Calculated results with some random noise added

Q: What does approximate hybrid DFT (HSE06) give for Sn on Hf's site next to interstitial H in monoclinic HfO2 (P21/c)?
A: The binding energy of the complex (Sn(Hf)^{-2} + H(i)^{-1} -> (Sn(Hf)–H(i))^{-3}, isolated defects minus complex) is 0.17 eV.